compound & symmetry & theory & lowest plasma frequency [eV] \\
\hline
tetragonal La₂IrPd₄Sn₃ & P4̄m2 & ML-r²SCAN & 2.43 \\
hexagonal YRh₆Sb₄ & P6̄m2 & ML-r²SCAN & 2.46 \\
hexagonal Sr₄Rh₂GaP & P6̄m2 & ML-r²SCAN & 1.55 \\
tetragonal La₄Al₈AgBiAu₆ & P4̄m2 & ML-r²SCAN & 2.33 \\
orthorhombic ScHfZr₄Ge₄ & Fmmm & ML-r²SCAN & 2.19 \\
orthorhombic Ti₄ReAl₃ & Pmmm & ML-r²SCAN & 1.92 \\
monoclinic BiMoTe & C2/m & ML-r2SCAN+rVV10 & 1.21 \\
monoclinic Pt₂Zn₅ & C2/c & ML-r²SCAN & 4.94 \\
orthorhombic HfPtAl₂ & Amm2 & ML-r²SCAN & 2.94 \\
monoclinic YbCu₂In₄ & P2₁/m & ML-r²SCAN & 3.54 \\
rhombohedral Sr₈Sc₈AlZnCo₄ & R3m & ML-r²SCAN & 1.10 \\
monoclinic Zr₈Rh₃Pt & Cm & ML-r²SCAN & 2.02 \\
tetragonal MgNiGe & P4/nmm & ML-r²SCAN & 4.95 \\
monoclinic Y₄PTe₂Po & P2/m & ML-r²SCAN & 2.26 \\
orthorhombic WTcCo₂B₂ & Pmc2₁ & ML-r²SCAN & 2.01 \\
Co3Dy2Al2 & Pmm2 & ML-r²SCAN & 1.62 \\
Bi2CeTe4 & P-3m1 & ML-r2SCAN+rVV10 & 0.37 \\
monoclinic VBi₄Sb₈P₃ & Cm & ML-r2SCAN+rVV10 & 0.86 \\
Ba6YbPa5Ag5Bi4 & P63/mcm & ML-r²SCAN & 0.82 \\
hexagonal Ba₂Cu₃Si & P6/mmm & ML-r²SCAN & 2.11 \\
orthorhombic Nb₄SnC₂Se & Pmma & ML-r²SCAN & 2.46 \\
Cr5PdAl2 & I4/mmm & ML-r²SCAN & 1.70 \\
orthorhombic Y₆Zr₂Pt & Immm & ML-r²SCAN & 1.39 \\
tetragonal CaVRuAs₂ & I4̄m2 & ML-r²SCAN & 1.70 \\
Ti2Mn2VGaAg5 & P-6m2 & ML-r²SCAN & 2.27 \\
monoclinic CrTiS₄ & C2/m & ML-r2SCAN+rVV10 & 1.42 \\
orthorhombic NbV₃FeSnRu₃W & Amm2 & ML-r²SCAN & 1.96 \\
triclinic La₃ZnCo₆Ge₂Sb₈ & P1 & ML-r2SCAN+rVV10 & 1.63 \\
orthorhombic Pd₈PtPb₂ & Immm & ML-r²SCAN & 3.09 \\
tetragonal YZr₂Nb & P4/mmm & ML-r²SCAN & 3.56 \\
orthorhombic YBPPd₂Ru & Pmmn & ML-r²SCAN & 2.50 \\
monoclinic Ta₂MoTe₆ & Cm & ML-r2SCAN+rVV10 & 0.78 \\